Estimated by a model fitted to DFT

According to ML-estimated HSE06, Re_C + V_C complex, q = +1 in 3C-SiC has a rate-limiting migration barrier of 5.94 eV.
At the estimated HSE06 level, a complex of zirconium at a hafnium site and a potassium interstitial in monoclinic HfO2 (remark: shallow levels aren't counted) shows a 0/-1 charge-state transition energy above the VBM of 5.48 eV.